Machine-learning estimates, not calculations

- TiSi<sub>2</sub>(010) (Fddd)/hexagonal SrIn<sub>2</sub>P<sub>2</sub>(0001) interface: ML-estimated r2SCAN+rVV10 (remark: this method failed a lab check: work of separation) W<sub>sep</sub> 1.7 J m⁻²